Learned estimates of DFT results for possibly hypothetical materials:

With ML-r2SCAN, we obtain for AlNb2TiB8 [P6/mmm, hexagonal] an estimated Eg of 0.0 eV.
With ML-r²SCAN+rVV10, we obtain for MnCsLi2O5 [P4/nmm, tetragonal] an estimated Eg of 0.8 eV.
With ML-r²SCAN+rVV10, we obtain for NpYRb2S4 [P2/m, monoclinic] an estimated Eg of 0.7 eV.
Calculations on Be3Sc3N [Fd-3m, cubic] with ML-r²SCAN+rVV10 yield an estimated Eg of 0.0 eV.
With ML-r2SCAN, we obtain for Ba2BN2Br [R-3m, rhombohedral] an estimated Eg of 2.7 eV.
Calculations on GaPd4Au2Ge3 [P4mm, tetragonal] with ML-r2SCAN yield an estimated Eg of 0.0 eV.
Calculations on GaBiAg2S4 [Pmn2_1, orthorhombic] with ML-r2SCAN yield an estimated Eg of 1.4 eV.
Calculations on CdNiEu [Pnma, orthorhombic] with ML-r2SCAN yield an estimated Eg of 0.0 eV.
Calculations on HfGeTe4O12 [P-1, triclinic] with ML-r2SCAN yield an estimated Eg of 3.7 eV.
Calculations on In2Pd9Fe [Pm, monoclinic] with ML-r2SCAN yield an estimated Eg of 0.0 eV.
Calculations on ordered Na0.5K1.5AgAs [Pm, monoclinic] with ML-r²SCAN+rVV10 yield an estimated Eg of 1.3 eV.
With ML-r²SCAN+rVV10, we obtain for PaCaB9S9Br15 [R-3m, rhombohedral] an estimated Eg of 1.3 eV.
With ML-PBEsol, we obtain for Ce4P4HF [Amm2] an estimated Eg of 0.0 eV.
With ML-r²SCAN+rVV10, we obtain for Ac2C2N [I4_1/amd, tetragonal] an estimated Eg of 0.0 eV.
Calculations on Rh7Ti3 [C2/m, monoclinic] with ML-r2SCAN yield an estimated Eg of 0.0 eV.
With ML-rev-vdW-DF2, we obtain for AuRhS2 [C2/c] an estimated Eg of 0.1 eV.